Surrogate-model predictions

| Compound | Method | Remark | Work of separation [J/m²] |
|---|---|---|---|
| Pm-3m YMg(100) on I41/a BaWO4(112) | ML-r2SCAN+rVV10 | this method failed a lab check: work of separation | 1.7 |